# Learned estimates of DFT results (not calculations)

compound; functional; grain boundary segregation free energy [eV]
solid solution of chlorine in molybdenum at a temperature of 850 K; ML-DFT-r2SCAN; -2.20